These calculated values have been blurred a little, so none is exact.

The entry for an AlAsO4 (0001)/Sr3V2O8 (0001) stack records the approximate r²SCAN+rVV10 ideal work of separation as 1.70 J/m2.
Here the ideal work of separation for a NbC (100)/CuGaSe2 (110) stack (remark: this method failed a lab check: work of separation) is given by approximate r²SCAN+rVV10 as 1.03 J/m2.
Approximate r²SCAN+rVV10 puts the ideal work of separation for an AlSb (110)/CaMg2Sb2 (10-11) stack at about 0.76 J/m2.
Note that the approximate r²SCAN+rVV10 ideal work of separation for the interface between Ag (001) and K2NiF4-type Sr2TiO4 (001) (remark: this method failed a lab check: a work of adhesion's change between two substrates) is 0.57 J/m2.
In this work, the ideal work of separation for a GeSb2Te4 (0001)/RuGa2 (010) stack at the approximate r²SCAN+rVV10 level is 1.4 J/m2.
This section concerns a Nb3Si2 (110)/V2O5 (001) stack (remark: this method failed a lab check: work of separation), whose ideal work of separation in approximate r²SCAN+rVV10 is 2.7 J/m2.
For CuZn(110) on TaN-ended TaN(11−21) (ε-TaN structure), the approximate r²SCAN+rVV10 ideal work of separation is about 2.98 J/m2.
The predicted ideal work of separation for the interface between Ag (001) and rutile-type OsO2 (110), using approximate r²SCAN+rVV10, is about 1.5 J/m2.
Entry for Pn-3m SiC2N4(111) on R-3c TeO3(0001): approximate r²SCAN+rVV10 ideal work of separation = about 2.8 J/m2.
With the approximate r²SCAN+rVV10 functional, the ideal work of separation for P4/mmm TiAl(101) on Pm-3m NiAl(110) works out to 3.49 J/m2.
Here the ideal work of separation for P63/mmc WB2(0001) on P4/nbm BaAl2Te4(100) (remark: this method failed a lab check: work of separation) is given by approximate r²SCAN+rVV10 as about 2.9 J/m2.
Estimated ideal work of separation for a RbLaO2 (10-14)/PdS2 (001) stack (approximate r²SCAN+rVV10): about 0.00 J/m2.
The entry for a BaBiO3 (111)/SiC (110) (F-43m) stack records the approximate r²SCAN+rVV10 ideal work of separation as 2.47 J/m2.
The approximate r²SCAN+rVV10 data give the ideal work of separation for the interface between Au (111) and TiO2 (110) (rutile type) (remark: this method failed a lab check: a work of adhesion's change between two substrates) as 0.77 J/m2.
Approximate r²SCAN+rVV10 | La(111) on WB(110) (α-MoB structure) | ideal work of separation | 3.38 J/m2
Based on approximate r²SCAN+rVV10, the ideal work of separation for a β-W (100)/Zr (10-10) stack is estimated at about 4.9 J/m2.
System: a BaZrO3 (110)/AlWO4 (20-1) stack; functional: approximate r²SCAN+rVV10; ideal work of separation: 1.0 J/m2.
What does approximate r²SCAN+rVV10 give for the ideal work of separation of a FeNi3 (111)/Ta5N6 (0001) stack? about 2.96 J/m2.
